Neither calculated nor measured, every value below is a machine-learned model's estimate of what the named method would find. Some random noise has been added.

Estimated interfacial segregation energy for the Bi_Si substitutional defect at the plane of contact between Cr3Si and SiGe(001) (remark: an idealized interface) (ML-estimated r2SCAN): -1.4 eV.
The table lists the ML-estimated r2SCAN solute segregation energy (energy with the dopant at its preferred interface site less that with it in the semiconductor) for an interstitial Ag atom at the interface between amorphous Al2O3 and Si(001) (remark: an idealized interface; a learned potential made the glass) as -1.00 eV.
Based on ML-estimated HSE06, the incremental binding energy (separate cluster and interstitial minus the combined complex, all neutral) for the O_i defect trapped by the dopant-decorated vacancy Te4V in germanium is estimated at 0.2 eV.
Note on Be on a host lattice site at the Ge(110) face beneath a layer of Er3Si5 (remark: an idealized interface): interfacial segregation energy (energy at the preferred interface site, taking the semiconductor interior as zero) with ML-estimated r2SCAN is -0.5 eV.
